Estimated by a model fitted to DFT

compound, method, work of separation [J/m²]
Rb2S3 (010) deposited on SrN2O6 (100), ML-estimated r2SCAN+rVV10, 0.5
PdTe2 (0001) deposited on Ga (111), ML-estimated r2SCAN+rVV10, 1